Estimated by a model fitted to DFT

compound & space group & case & functional & result \\
\hline
baddeleyite-type hafnium oxide & - & phosphorus–tungsten defect pair (PO–WHf) & ML-DFT-HSE06 & binding energy (positive if they attract) (P_O(-1) + W_Hf(+1) → P_O–W_Hf(0)) 1.2 eV \\
diamond cubic silicon & Fd-3m & sulfur–chromium defect pair (S_Si–Cr_i) & estimated DFT-HSE06 & binding energy (positive if they attract) (S_Si(0) + Cr_i(0) → S_Si–Cr_i(0)) 1.4 eV \\
β-silicon nitride & - & hafnium–manganese defect pair (Hf_Si–Mn_i) & ML-DFT-HSE06 & binding energy (positive if they attract) (Hf_Si(0) + Mn_i(0) → Hf_Si–Mn_i(0)) 0.62 eV \\
zinc-blende cadmium telluride & - & lithium–phosphorus defect pair (LiCd–PCd) & ML-DFT-HSE06 & binding energy (positive if they attract) (Fermi level at mid-gap) 0.41 eV \\
4H-silicon carbide & - & chlorine–oxygen defect pair (ClC–OC) & ML-DFT-HSE06 & binding energy (positive if they attract) (Cl_C(+1) + O_C(0) → Cl_C–O_C(+1)) 1.3 eV \\
2H-WSe2 & P63/mmc & Al on W's site next to interstitial Fe & ML-predicted DFT-HSE06 & binding energy (positive if they attract) (Al_W(-1) + Fe_i(+2) → Al_W–Fe_i(+1)) 1.38 eV \\
InGaZnO4 & P2/m & Al on Ga's site next to Lu on Zn's site, an ordered alloy & ML-predicted DFT-HSE06 & binding energy (positive if they attract) (Al_Ga(0) + Lu_Zn(+1) → Al_Ga–Lu_Zn(+1)) 0.05 eV \\
wurtzite AlN & P63mc & Sn on Al's site next to a vacancy of N & estimated DFT-HSE06 & binding energy (positive if they attract) (Sn_Al(+1) + v_N(0) → Sn_Al–v_N(+1)) 1.78 eV \\
HfSiO4 (hafnium silicate) & I41/amd & chlorine–hydrogen defect pair (Cl_i–H_i) & ML-DFT-HSE06 & binding energy (positive if they attract) (Fermi level at the conduction band's bottom) -0.07 eV \\
wurtzite zinc oxide & - & defect pair of a selenium dopant on an oxygen site and vanadium at an interstitial site & ML-predicted DFT-HSE06 & binding energy (positive if they attract) (Se_O(0) + vanadium_i(+1) → Se_O–vanadium_i(+1)) 0.18 eV \\
α-gallium nitride & - & hafnium–tin defect pair (HfGa–SnGa) & ML-estimated DFT-HSE06 & binding energy (positive if they attract) (Hf_Ga(+1) + Sn_Ga(+1) → Hf_Ga–Sn_Ga(+2)) -0.45 eV \\
zinc-blende SiGe & - & boron–beryllium defect pair (BSi–BeSi), ordered arrangement of the alloy atoms & ML-DFT-HSE06 & binding energy (positive if they attract) (B_Si(-1) + Be_Si(-2) → B_Si–Be_Si(-3)) -0.69 eV \\
zinc-blende gallium arsenide & F-43m & phosphorus–silicon defect pair (PGa–SiAs) & surrogate DFT-HSE06 & binding energy (positive if they attract) (between neutral defects) 1.62 eV \\
monoclinic gallium oxide & - & manganese–nitrogen defect pair (MnGa–NO) & ML-DFT-HSE06 & binding energy (positive if they attract) (Mn_Ga(0) + N_O(-1) → Mn_Ga–N_O(-1)) 0.07 eV \\
zinc-blende gallium antimonide & - & gallium–oxygen defect pair (Ga_Sb–O_i) & ML-predicted DFT-HSE06 & binding energy (positive if they attract) (Fermi level at the conduction band's bottom) 0.37 eV \\
θ-alumina & C2/m & sodium–sulfur defect pair (NaAl–SO) & ML-DFT-HSE06 & binding energy (positive if they attract) (Na_Al(-2) + S_O(0) → Na_Al–S_O(-2)) 0.36 eV \\
monoclinic ZrO2 & P21/c & Ta on Zr's site next to interstitial Cl & ML-predicted DFT-HSE06 & binding energy (positive if they attract) (between neutral defects) 1.33 eV \\
zinc-blende gallium phosphide & F-43m & carbon–hafnium defect pair (CP–HfGa) & ML-DFT-HSE06 & binding energy (positive if they attract) (C_P(-1) + Hf_Ga(+1) → C_P–Hf_Ga(0)) 0.58 eV \\
zinc-blende ZnSe & - & arsenic–vacancy defect pair (AsSe–VZn) & estimated DFT-HSE06 & binding energy (positive if they attract) (As_Se(-1) + v_Zn(0) → As_Se–v_Zn(-1)) 0.93 eV \\
C-type scandium oxide & - & magnesium–yttrium defect pair (MgSc–YSc) & ML-predicted DFT-HSE06 & binding energy (positive if they attract) (Mg_Sc(+1) + Y_Sc(0) → Mg_Sc–Y_Sc(+1)) 0.33 eV \\
h-BN & P63/mmc & B on N's site next to Cd on B's site & surrogate DFT-HSE06 & binding energy (positive if they attract) (Fermi level at the conduction band's bottom) -0.87 eV \\
bixbyite In2O3 & Ia-3 & Be on In's site next to Na on In's site & surrogate DFT-HSE06 & binding energy (positive if they attract) (Be_In(0) + Na_In(-2) → Be_In–Na_In(-2)) 0.57 eV \\
α-quartz germanium dioxide & P3121 & titanium–vacancy defect pair (TiGe–VGe) & ML-DFT-HSE06 & binding energy (positive if they attract) (Fermi level at the conduction band's bottom) 0.83 eV \\
ZrSiO4 (zirconium silicate) & I41/amd & indium–niobium defect pair (InSi–NbSi) & estimated DFT-HSE06 & binding energy (positive if they attract) (In_Si(+1) + Nb_Si(+1) → In_Si–Nb_Si(+2)) -0.04 eV \\